Machine-learning estimates, not calculations

ML-predicted HSE gives a Li–Y defect pair (Li(Al)–Y(Al)) in alpha-aluminum oxide a binding energy (positive if they attract) (Fermi level at the conduction band's bottom) of 0.24 eV.